Output of a DFT surrogate

ML-r2SCAN meta-GGA run on Nb4InPC2 (space group P-6m2) finished: product of electrical resistivity ρ and carrier mean free path λ = 15.9 ×10⁻¹⁶ Ω m²
ML-r2SCAN meta-GGA run on Ca3YGaAg2Sn3 (space group C2/m) finished: product of electrical resistivity ρ and carrier mean free path λ = 38.7 ×10⁻¹⁶ Ω m²
ML-r2SCAN meta-GGA run on NbNiIr (space group P-62m) finished: product of electrical resistivity ρ and carrier mean free path λ = 30.2 ×10⁻¹⁶ Ω m²
ML-r2SCAN meta-GGA run on Ta2P (space group P-3c1) finished: product of electrical resistivity ρ and carrier mean free path λ = 23.7 ×10⁻¹⁶ Ω m²
ML-r2SCAN meta-GGA run on Ba2SrTaO6 (space group C2/m) finished: product of electrical resistivity ρ and carrier mean free path λ = 54.6 ×10⁻¹⁶ Ω m²
ML-r2SCAN meta-GGA run on HfTiW2C4 (space group P-3m1) finished: product of electrical resistivity ρ and carrier mean free path λ = 42.5 ×10⁻¹⁶ Ω m²
ML-r2SCAN meta-GGA run on FeZnGaGe (space group P2_1/c) finished: product of electrical resistivity ρ and carrier mean free path λ = 52.7 ×10⁻¹⁶ Ω m²
ML-r²SCAN+rVV10 run on MnTe4Pt3Au4S12 (space group R3) finished: product of electrical resistivity ρ and carrier mean free path λ = 86 ×10⁻¹⁶ Ω m²
ML-r2SCAN meta-GGA run on CuAu6Ir2 (space group P4_2/mnm) finished: product of electrical resistivity ρ and carrier mean free path λ = 13.2 ×10⁻¹⁶ Ω m²
ML-r2SCAN meta-GGA run on VNiSi (space group P42/mmc) finished: product of electrical resistivity ρ and carrier mean free path λ = 46.7 ×10⁻¹⁶ Ω m²
ML-r2SCAN meta-GGA run on Sr10Fe5Ni3Ge20Pt2 (space group R3m) finished: product of electrical resistivity ρ and carrier mean free path λ = 57.2 ×10⁻¹⁶ Ω m²
ML-r2SCAN meta-GGA run on Ca3La3Pd4 (space group Amm2) finished: product of electrical resistivity ρ and carrier mean free path λ = 27.5 ×10⁻¹⁶ Ω m²
ML-r2SCAN meta-GGA run on VCo4B6 (space group P-3m1) finished: product of electrical resistivity ρ and carrier mean free path λ = 15.3 ×10⁻¹⁶ Ω m²
ML-r2SCAN meta-GGA run on AgRhIrSi2 (space group I-4m2) finished: product of electrical resistivity ρ and carrier mean free path λ = 15.9 ×10⁻¹⁶ Ω m²
ML-r2SCAN meta-GGA run on Th2ZnGa (space group P4/mmm) finished: product of electrical resistivity ρ and carrier mean free path λ = 15.9 ×10⁻¹⁶ Ω m²
ML-r2SCAN meta-GGA run on Co8Pt (space group Cmcm) finished: product of electrical resistivity ρ and carrier mean free path λ = 8.7 ×10⁻¹⁶ Ω m²
ML-r2SCAN meta-GGA run on Fe6Al5 (space group C2/m) finished: product of electrical resistivity ρ and carrier mean free path λ = 18.1 ×10⁻¹⁶ Ω m²
ML-r²SCAN+rVV10 run on RaSrBi3As7 (space group P-4m2) finished: product of electrical resistivity ρ and carrier mean free path λ = 34.5 ×10⁻¹⁶ Ω m²
ML-r2SCAN meta-GGA run on Ba3FeSb2O6 (space group P-3m1) finished: product of electrical resistivity ρ and carrier mean free path λ = 60.9 ×10⁻¹⁶ Ω m²
ML-r2SCAN meta-GGA run on La3Ag7Si4 (space group C2/m) finished: product of electrical resistivity ρ and carrier mean free path λ = 32.6 ×10⁻¹⁶ Ω m²
ML-r2SCAN meta-GGA run on Ni10Sn3B3Ir3 (space group R3m) finished: product of electrical resistivity ρ and carrier mean free path λ = 19.9 ×10⁻¹⁶ Ω m²
ML-r2SCAN meta-GGA run on La36In7Ru7 (space group C2/m) finished: product of electrical resistivity ρ and carrier mean free path λ = 38.9 ×10⁻¹⁶ Ω m²
ML-r2SCAN meta-GGA run on FePd5Cu2 (space group Imm2) finished: product of electrical resistivity ρ and carrier mean free path λ = 14.4 ×10⁻¹⁶ Ω m²
ML-r2SCAN meta-GGA run on Ti3CoSi2SbRh2 (space group P6_3mc) finished: product of electrical resistivity ρ and carrier mean free path λ = 46.5 ×10⁻¹⁶ Ω m²